Machine-learning estimates, not calculations

When a nearest-neighbor pair of a Ta atom occupying a Ga site and Fe at a Ga site in zinc-blende GaAs (space group F-43m) is calculated with estimated HSE06, the charge-conserving binding energy for Fe_Ga(-1) + Ta_Ga(+1) → Fe_Ga–Ta_Ga(0) is 0.43 eV.